Estimates, from a fitted model

Columns: ML-estimated bulk modulus B [GPa]; ML-estimated Young's modulus [GPa]
Ba0.2Sr0.8Fe4Sb12: 90 121
EuMoO6Te: 74 93
BrFeO: 33 47.4
Ta0.13W0.87: 290 385
Hf2AlSi2Se3S2: 57 90
CrFeLuS4: 72 94
Al2S5Sr2: 49 64
Cs3InN2: 22 23.9
Gd4Pt3S12 (P-1): 77 86
BaCl22Sb4: 9 12.3
AsLaRbSe4Tl: 23 31.2
Zn0.88Be0.12Te: 53 64
Al2Gd2Te2Yb5: 43 68
monoclinic EuO3Sm (C2/m): 140 170
TbTa0.54Nb0.46O4: 170 184
As2CaO13Te3: 53 80
orthorhombic LaMn0.67Ga0.33O3 (Pnma): 150 166
orthorhombic GdGe2Ni (Cmcm): 100 127
NaNb3S3: 76 97
Li2O6SeW: 46 69
IrKS3: 48 68
GdGe12Ru4: 130 173
Cr2FeC: 220 311
ClNRe: 58 102